Crystal & Method & Remark & W_sep [J/m2] \\
\hline
P4/nmm NdOBr(001) on top of P4_2/nmc HfO2(001) & ML-r²SCAN+rVV10 & this method failed a lab check & 0.37 \\